Machine-learning estimates for known or invented materials (not simulated directly).

ML-HSE06 + spin-orbit coupling gives InGaP (In content 62.5%)/Si on Ge(110) (remark: this method failed a lab check) a valence band offset E_v(In0.625Ga0.375P) − E_v(Si) of -0.25 eV.

ML-HSE06 + spin-orbit coupling gives In0.5625Al0.3125Ga0.125As/GaAs0.125Sb0.875 on In0.75Al0.25As(001) (remark: this method failed a lab check) a valence band offset E_v(In0.5625Al0.3125Ga0.125As) − E_v(GaAs0.125Sb0.875) of -0.75 eV.

ML-HSE06 + spin-orbit coupling predicts that CdSSe (Se content 31.25%)/InP on InAs(001) (remark: this method failed a lab check) has a valence band offset E_v(CdS0.6875Se0.3125) − E_v(InP) of -0.69 eV.

ML-HSE06 + spin-orbit coupling predicts that In0.6875Al0.3125P/In0.625Al0.375As0.75Sb0.25 on InAs(001) (remark: this method failed a lab check) has a valence band offset E_v(In0.6875Al0.3125P) − E_v(In0.625Al0.375As0.75Sb0.25) of -0.35 eV.

ML-HSE06 + spin-orbit coupling predicts that SiGe (Ge content 3.125%)/ZnCdS (Zn content 43.75%) on InP(001) (remark: this method failed a lab check) has a valence band offset E_v(Si0.96875Ge0.03125) − E_v(Zn0.4375Cd0.5625S) of 1.27 eV.

ML-HSE06 + spin-orbit coupling gives CdTe/In0.6875Al0.125Ga0.1875Sb on InSb(001) (remark: this method failed a lab check) a valence band offset E_v(CdTe) − E_v(In0.6875Al0.125Ga0.1875Sb) of -0.68 eV.

ML-HSE06 + spin-orbit coupling gives CdSe/In0.25Al0.75As0.25Sb0.75 on GaSb(001) (remark: this method failed a lab check) a valence band offset E_v(CdSe) − E_v(In0.25Al0.75As0.25Sb0.75) of -1.11 eV.

ML-HSE06 + spin-orbit coupling predicts that In0.5625Ga0.4375As0.25P0.75/GaAsP (P content 43.75%) on InP(110) (remark: this method failed a lab check) has a valence band offset E_v(In0.5625Ga0.4375As0.25P0.75) − E_v(GaAs0.5625P0.4375) of -0.26 eV.

ML-HSE06 + spin-orbit coupling gives MgSSe (Se content 75%)/In0.0625Al0.375Ga0.5625As on InP(110) (remark: this method failed a lab check) a valence band offset E_v(MgS0.25Se0.75) − E_v(In0.0625Al0.375Ga0.5625As) of -1.95 eV.

ML-HSE06 + spin-orbit coupling predicts that Al0.125Ga0.875P0.6875Sb0.3125/InAlP (In content 31.25%) on AlAs(001) (remark: this method failed a lab check) has a valence band offset E_v(Al0.125Ga0.875P0.6875Sb0.3125) − E_v(In0.3125Al0.6875P) of 0.90 eV.

ML-HSE06 + spin-orbit coupling gives In0.1875Al0.6875Ga0.125As0.5Sb0.5/AlAsSb (Sb content 12.5%) on InP(001) (remark: this method failed a lab check) a valence band offset E_v(In0.1875Al0.6875Ga0.125As0.5Sb0.5) − E_v(AlAs0.875Sb0.125) of 0.43 eV.

ML-HSE06 + spin-orbit coupling predicts that InGaAs (In content 6.25%)/GaAsP (P content 43.75%) on GaAs(001) (remark: this method failed a lab check) has a valence band offset E_v(In0.0625Ga0.9375As) − E_v(GaAs0.5625P0.4375) of 0.16 eV.

ML-HSE06 + spin-orbit coupling predicts that GeSn (Sn content 3.125%)/GaAsSb (Sb content 12.5%) on In0.875Al0.125As(110) (remark: this method failed a lab check) has a valence band offset E_v(Ge0.96875Sn0.03125) − E_v(GaAs0.875Sb0.125) of 0.38 eV.

ML-HSE06 + spin-orbit coupling predicts that AlGaAs (Al content 37.5%)/ZnCdS (Zn content 68.75%) on GaP(001) (remark: this method failed a lab check) has a valence band offset E_v(Al0.375Ga0.625As) − E_v(Zn0.6875Cd0.3125S) of 1.49 eV.

ML-HSE06 + spin-orbit coupling predicts that Si/GaAs on Si0.53125Ge0.46875(001) (remark: this method failed a lab check) has a valence band offset E_v(Si) − E_v(GaAs) of -0.30 eV.

ML-HSE06 + spin-orbit coupling predicts that Hg0.5625Zn0.4375S0.9375Se0.0625/Hg0.5Zn0.5S0.3125Se0.6875 on In0.125Ga0.875As(001) (remark: this method failed a lab check) has a valence band offset E_v(Hg0.5625Zn0.4375S0.9375Se0.0625) − E_v(Hg0.5Zn0.5S0.3125Se0.6875) of -0.34 eV.

ML-HSE06 + spin-orbit coupling predicts that ZnCdTe (Zn content 31.25%)/CdSTe (Te content 87.5%) on CdTe(001) (remark: this method failed a lab check) has a valence band offset E_v(Zn0.3125Cd0.6875Te) − E_v(CdS0.125Te0.875) of 0.08 eV.

ML-HSE06 + spin-orbit coupling predicts that GaAs/In0.0625Al0.25Ga0.6875As on GaAs(110) (remark: this method failed a lab check) has a valence band offset E_v(GaAs) − E_v(In0.0625Al0.25Ga0.6875As) of 0.10 eV.

ML-HSE06 + spin-orbit coupling predicts that In0.125Ga0.875As0.4375P0.5625/Si0.28125Ge0.65625Sn0.0625 on Ge(110) (remark: this method failed a lab check) has a valence band offset E_v(In0.125Ga0.875As0.4375P0.5625) − E_v(Si0.28125Ge0.65625Sn0.0625) of -0.65 eV.

ML-HSE06 + spin-orbit coupling gives Zn0.875Cd0.125Se0.3125Te0.6875/ZnSe on ZnTe(110) (remark: this method failed a lab check) a valence band offset E_v(Zn0.875Cd0.125Se0.3125Te0.6875) − E_v(ZnSe) of 0.42 eV.

ML-HSE06 + spin-orbit coupling predicts that In0.5Al0.125Ga0.375As/In0.6875Ga0.3125As0.25P0.75 on GaAs(001) (remark: this method failed a lab check) has a valence band offset E_v(In0.5Al0.125Ga0.375As) − E_v(In0.6875Ga0.3125As0.25P0.75) of 0.32 eV.

ML-HSE06 + spin-orbit coupling predicts that Si/Si0.78125Ge0.21875 on Si0.21875Ge0.78125(001) (remark: this method failed a lab check) has a valence band offset E_v(Si) − E_v(Si0.78125Ge0.21875) of -0.10 eV.

ML-HSE06 + spin-orbit coupling predicts that Si0.09375Ge0.90625/Si0.59375Ge0.40625 on Ge(110) (remark: this method failed a lab check) has a valence band offset E_v(Si0.09375Ge0.90625) − E_v(Si0.59375Ge0.40625) of 0.30 eV.

ML-HSE06 + spin-orbit coupling predicts that HgS0.25Te0.75/Hg0.3125Mg0.6875Se0.1875Te0.8125 on InP(001) (remark: this method failed a lab check) has a valence band offset E_v(HgS0.25Te0.75) − E_v(Hg0.3125Mg0.6875Se0.1875Te0.8125) of 0.53 eV.

ML-HSE06 + spin-orbit coupling predicts that Cd0.625Mg0.375S0.5625Te0.4375/MgS on In0.5Ga0.5Sb(001) (remark: this method failed a lab check) has a valence band offset E_v(Cd0.625Mg0.375S0.5625Te0.4375) − E_v(MgS) of 1.23 eV.

ML-HSE06 + spin-orbit coupling predicts that GaPSb (Sb content 6.25%)/InGaP (In content 37.5%) on In0.125Ga0.875As(001) (remark: this method failed a lab check) has a valence band offset E_v(GaP0.9375Sb0.0625) − E_v(In0.375Ga0.625P) of 0.27 eV.

ML-HSE06 + spin-orbit coupling predicts that In0.5625Al0.1875Ga0.25As/AlPSb (Sb content 50%) on AlAs(001) (remark: this method failed a lab check) has a valence band offset E_v(In0.5625Al0.1875Ga0.25As) − E_v(AlP0.5Sb0.5) of 0.02 eV.

ML-HSE06 + spin-orbit coupling predicts that GaAsP (P content 12.5%)/AlGaAs (Al content 43.75%) on GaAs0.375P0.625(001) (remark: this method failed a lab check) has a valence band offset E_v(GaAs0.875P0.125) − E_v(Al0.4375Ga0.5625As) of 0.19 eV.

ML-HSE06 + spin-orbit coupling predicts that AlGaAs (Al content 37.5%)/HgZnSe (Hg content 12.5%) on Si(001) (remark: this method failed a lab check) has a valence band offset E_v(Al0.375Ga0.625As) − E_v(Hg0.125Zn0.875Se) of 0.56 eV.

ML-HSE06 + spin-orbit coupling gives GaPSb (Sb content 25%)/InAlP (In content 31.25%) on GaAs(001) (remark: this method failed a lab check) a valence band offset E_v(GaP0.75Sb0.25) − E_v(In0.3125Al0.6875P) of 0.88 eV.

ML-HSE06 + spin-orbit coupling gives GaAsP (P content 93.75%)/AlGaP (Al content 25%) on AlAs0.1875P0.8125(001) (remark: this method failed a lab check) a valence band offset E_v(GaAs0.0625P0.9375) − E_v(Al0.25Ga0.75P) of 0.19 eV.

ML-HSE06 + spin-orbit coupling predicts that In0.6875Al0.3125P/MgS0.625Te0.375 on InP(001) (remark: this method failed a lab check) has a valence band offset E_v(In0.6875Al0.3125P) − E_v(MgS0.625Te0.375) of 0.37 eV.